Estimated by a model fitted to DFT

With estimated HSE06, we obtain for a complex of silver replacing a gallium atom and zirconium at a gallium site in wurtzite GaN a binding energy (positive if they attract) (Ag_Ga(-1) + Zr_Ga(+1) → Ag_Ga–Zr_Ga(0)) of 0.66 eV. Calculations on the Al_Hf-V_O pair in hafnon, HfSiO4 with ML-HSE06 yield a stabilization energy of the pair in Al_Hf(0) + v_O(+2) → Al_Hf–v_O(+2) of 1.01 eV. With ML-estimated HSE06, we obtain for Li on Mo's site next to a vacancy of S in bulk 2H-MoS2 a binding energy (positive if they attract) (Fermi level at the conduction band's bottom) of 0.2 eV. Calculations on Re occupying one Hf site directly beside the Cu_i defect in monoclinic HfO2 [P21/c] with ML-HSE06 yield a binding energy for Re_Hf(-2) + Cu_i(-1) → Re_Hf–Cu_i(-3) of 0.69 eV. With ML-estimated HSE06, we obtain for Hf on the Al sublattice and one Ni atom in an interstitial position on neighbouring sites in sapphire (Al2O3) a binding energy (positive if they attract) (Hf_Al(+1) + Ni_i(0) → Hf_Al–Ni_i(+1)) of 0.62 eV. With ML-predicted HSE06 hybrid DFT, we obtain for substitutional sulfur neighboring interstitial vanadium in c-Si a binding energy E$_{b}$ ($\mathrm{S_{Si}}^{0}$ + $\mathrm{vanadium_{i}}^{0}$ ⇌ ($\mathrm{S_{Si}}$-$\mathrm{vanadium_{i}}$)$^{0}$, energy released on pairing) of 1.65 eV. Calculations on the B_Al-O_N complex in wurtzite AlN [P63mc] with surrogate HSE06 yield a binding energy of the complex formed via B_Al(0) + O_N(-1) → B_Al–O_N(-1) of 0.9 eV. Calculations on La at a Zn site next to a Te atom occupying an O site in wurtzite ZnO [P63mc] with estimated HSE06 yield a binding energy (Fermi level at the conduction band's bottom) of 0.08 eV. Calculations on a vacancy of Hf next to interstitial Fe in HfZrO4 [Pc] (an ordered alloy) with ML-estimated HSE06 yield an association energy for v_Hf(-4) + Fe_i(+3) → v_Hf–Fe_i(-1) of 4.82 eV. Calculations on Nb occupying one Si site in the first coordination shell of a single H interstitial in Si2N2O [Cmc21] with estimated HSE06 yield a binding energy (positive if they attract) (Fermi level at the valence band's top) of -0.46 eV. Calculations on the Li_i-N_i complex in zinc-blende GaSb [F-43m] with ML-estimated HSE06 yield a binding energy evaluated at the conduction band's bottom of 0.68 eV. With ML-predicted HSE06, we obtain for a complex of Si substituting for W and a V_Se vacancy in bulk 2H-WSe2 an energy lowering upon pairing, Si_W(0) + v_Se(0) → Si_W–v_Se(0) of 0.34 eV. With estimated HSE06, we obtain for a complex of one Si atom in place of a host B atom and one Ca atom in place of a host B atom at nearest-neighbour separation in cubic BN a stabilization energy of the pair in Ca_B(-1) + Si_B(+1) → Ca_B–Si_B(0) of 0.69 eV. Calculations on the N_O-Cr_i pair in rutile SnO2 with estimated HSE06 yield a binding energy at E_F = mid-gap of 1.19 eV. Calculations on a P atom occupying a Ga site next to a Sr atom occupying a Ga site in zinc-blende GaAs [F-43m] with ML-predicted HSE06 yield a pair binding energy (P_Ga(+2) + Sr_Ga(-1) → P_Ga–Sr_Ga(+1)) of 0.92 eV. With ML-predicted hybrid DFT (HSE06), we obtain for a complex of a Cu interstitial defect and a vanadium interstitial defect in C [Fd3̄m] an E_bind ((Cuᵢ-vanadiumᵢ)⁺² from Cuᵢ⁺¹ + vanadiumᵢ⁺¹, positive = bound) of 0.36 eV. With ML-estimated HSE06, we obtain for substitutional Fe on the Si site in the first coordination shell of substitutional Bi on the C site in 4H-SiC [P63mc] a binding energy for E_F pinned at the valence band's top of 0.89 eV. Calculations on a nearest-neighbor pair of a vacancy on the Zr site and Sc at a Zr site in monoclinic ZrO2 with ML-HSE06 yield a binding energy in the neutral charge state of -0.2 eV. With surrogate HSE06, we obtain for a complex of a chlorine atom at an interstitial site and interstitial nitrogen in rhombohedral LaAlO3 a binding energy associated with Cl_i(+1) + N_i(+1) → Cl_i–N_i(+2) of 0.95 eV. With ML-predicted HSE06, we obtain for Ba on Si's site next to interstitial Na in beta-Si3N4 a charge-conserving binding energy for Ba_Si(0) + Na_i(+1) → Ba_Si–Na_i(+1) of 0.86 eV. With surrogate HSE06, we obtain for zinc in place of one boron atom beside substitutional nitrogen on the arsenic sublattice in c-BAs a Fermi-level-dependent binding energy at mid-gap of 1.1 eV. Calculations on F on O's site next to interstitial C in α-quartz SiO2 with surrogate HSE06 yield a binding energy of the complex formed via F_O(0) + C_i(0) → F_O–C_i(0) of 3.51 eV. With ML-estimated HSE06, we obtain for a B_Ca substitution next to Mg substituting for Ca in fluorite CaF2 a fixed-charge binding energy for B_Ca(+1) + Mg_Ca(0) → B_Ca–Mg_Ca(+1) of 0.4 eV. With ML-predicted HSE06, we obtain for the C_i defect paired with P occupying one O site at nearest-neighbour distance in β-Ga2O3 [C2/m] a neutral-state association energy of 1.72 eV.